# Surrogate-model predictions

[ML-r²SCAN+rVV10] orthorhombic Mg2SiO4 (101) deposited on orthorhombic OsP2 (010), fit 2: interface dipole (ID) = -1.98 eV
[ML-r²SCAN+rVV10] antifluorite Rh2P (100) deposited on cubic SrS (100): interface dipole (ID) = 2.12 eV
[ML-r²SCAN+rVV10] face-centered cubic Au (111) deposited on β-NaFeO2-type MgSnN2 (100): interface dipole (ID) = 0.86 eV
[ML-r²SCAN+rVV10] α-Ga (111) deposited on tetragonal AgInSe2 (110): interface dipole (ID) = -0.56 eV
[ML-r²SCAN+rVV10] cubic C (100) deposited on high-temperature hexagonal BaAl2O4 (0001): interface dipole (ID) = 2.21 eV
[ML-r²SCAN+rVV10] tetragonal SrGa4 (112) deposited on tetragonal CuGaSe2 (101): interface dipole (ID) = -0.82 eV
[ML-r²SCAN+rVV10] P-43m Cu3TaS4(110) on Ibam Ba2ZnSb2(010): interface dipole (ID) = 0.97 eV
[ML-r²SCAN+rVV10] cubic ScPd3 (111) deposited on hexagonal BaNiO3 (10-10): interface dipole (ID) = 1.68 eV
[ML-r²SCAN+rVV10] rhombohedral IrF3 (10-14) deposited on monoclinic AlNbO4 (110): interface dipole (ID) = 1.88 eV
[ML-r²SCAN+rVV10] cubic PbTiO3 (100) deposited on trigonal ZrSe2 (0001), fit 2: interface dipole (ID) = 0.08 eV
[ML-r²SCAN+rVV10] cubic CuI (100) deposited on tetragonal Ba3In2O6 (001): interface dipole (ID) = 1.92 eV
[ML-r²SCAN+rVV10] tetragonal CuAlSe2 (110) deposited on SnSe (100) [Pnma]: interface dipole (ID) = 0.77 eV
[ML-r²SCAN+rVV10] face-centered cubic Al (100) deposited on cubic C (111), fit 2: interface dipole (ID) = -2.29 eV
[ML-r²SCAN+rVV10] cubic NaBr (110) deposited on cubic Bi2Sn2O7 (110): interface dipole (ID) = -0.15 eV
[ML-r²SCAN+rVV10] orthorhombic YSi (010) deposited on tetragonal AgYTe2 (001), fit 2: interface dipole (ID) = -1.46 eV
[ML-r²SCAN+rVV10] P63/mmc Cr2AlC(10-10) on R-3m NaScO2(0001): interface dipole (ID) = 2.76 eV
[ML-r²SCAN+rVV10] tetragonal Ba4As2O (001) deposited on wurtzite-stannite Cu2CdSiSe4 (010): interface dipole (ID) = -1.21 eV
[ML-r²SCAN+rVV10] Pmmn Cu3Sn(100) on I4/mmm Bi2O2Se(103): interface dipole (ID) = 0.53 eV
[ML-r²SCAN+rVV10] R-3m Ti5Al2C3(0001) on P42/mnm TiO2(110): interface dipole (ID) = -0.24 eV
[ML-r²SCAN+rVV10] cubic BeSe (110) deposited on cubic ZnSe (110): interface dipole (ID) = 0.08 eV
[ML-r²SCAN+rVV10] tetragonal MoSi2 (001) deposited on tetragonal ZnCN2 (110): interface dipole (ID) = -0.23 eV
[ML-r²SCAN+rVV10] tetragonal PbTiO3 (100) deposited on hexagonal AlN (10-10): interface dipole (ID) = -0.65 eV
[ML-r²SCAN+rVV10] hexagonal NbN (10-10) deposited on cubic NaCl (100): interface dipole (ID) = 0.18 eV
[ML-r²SCAN+rVV10] Pa-3 PtAs2(100) on F-43m SiGe(110): interface dipole (ID) = 0.22 eV
[ML-r²SCAN+rVV10] cubic ErSb (100) deposited on orthorhombic Ca2SnO4 (010): interface dipole (ID) = 0.71 eV
[ML-r²SCAN+rVV10] hexagonal LaSeF (10-14) deposited on cubic SiC2N4 (100): interface dipole (ID) = -2.15 eV
[ML-r²SCAN+rVV10] Fm-3m LiI(100) on Fm-3m BaO(100): interface dipole (ID) = 1.73 eV
[ML-r²SCAN+rVV10] Fm-3m Li2O(111) on I-4 ZnAl2Te4(100): interface dipole (ID) = -0.56 eV
[ML-r²SCAN+rVV10] rhombohedral RbIO3 (11-20) deposited on monoclinic LuNbO4 (010): interface dipole (ID) = -1.33 eV
[ML-r²SCAN+rVV10] body-centered cubic W (110) deposited on antiferroelectric PbZrO3 (011): interface dipole (ID) = 0.82 eV
[ML-r²SCAN+rVV10] cubic HfC (100) deposited on tetragonal BaZrN2 (001): interface dipole (ID) = 2.59 eV
[ML-r²SCAN+rVV10] palmierite-type Sr3V2O8 (0001) deposited on NaCoS2 (0001) [P63/mmc]: interface dipole (ID) = -0.22 eV